Machine-learning estimates for possibly hypothetical materials (not first-principles results):

Calculations on La2SbP in P4/mmm with ML-r2SCAN+rVV10 yield an intraband plasma frequency of 0.99 eV.
Calculations on TiNi4Zn5 in P4/mmm, No. 123 with ML-r2SCAN yield an intraband plasma frequency of 4.33 eV.
Calculations on HgAlCr4S8 in F-43m with ML-r2SCAN yield an intraband plasma frequency of 1.77 eV.
With ML-r2SCAN, we obtain for Mg4Cu2V3 in C2/m, No. 12 an intraband plasma frequency of 2.56 eV.